| formula | symmetry | method | electronic dielectric constant |
|---|---|---|---|
| Ca3N2 | Pnma | ML-HSE06 | 5.59 |